1. TiZr2Ni3 in P-3: ML-r²SCAN elastic constant (C12) 129 GPa
2. rhombohedral Rh₂In₃ in R3̄: ML-r²SCAN interband ε2 (1.25 eV) 23.3
3. tetragonal BiCd₃TlNa₂F₁₄ in P4₂nm, temp. 300 K: ML-r²SCAN tunnelling percent of conductivity 37.6
4. Heusler InNi₂U: ML-r²SCAN unscreened plasma energy of free electrons 3.11 eV
5. tetragonal Mg₂K₂FrF₇ in I4/mmm: ML-r2SCAN + spin-orbit coupling valence spin splitting 0.00 meV
6. La2AtBr5 in Pm: ML-r2SCAN + spin-orbit coupling r2SCAN gap with the coupling 2.58 eV
7. monoclinic Pt₄SnZn₈V₃Zr₂ in Pm: ML-r²SCAN reflectance (633 nm) 54.7 %
8. orthorhombic magnesium thioaluminate (MgAl₂S₄) in Cccm, neutral V_Al defect, aluminum chemical potential at its upper limit: ML-r²SCAN change of net moment 1.02 μB
9. Y4Ni2N5 in Pmm2: ML-r²SCAN interband ε2 (0.75 eV) 4.99
10. Y4Ni2S5 in Pmm2: ML-r²SCAN interband ε2 (2 eV) 7.8
11. hexagonal Au₂Pd₂₂Ag₈ZnAl₃ in P6̄: ML-r²SCAN resistivity times mean free path along best axis 13.2 ×10⁻¹⁶ Ω m²
12. cubic Al₂Sr₃Si₃O₁₂ in Ia3̄d: ML-r²SCAN estimated band gap with spin-orbit coupling 5.46 eV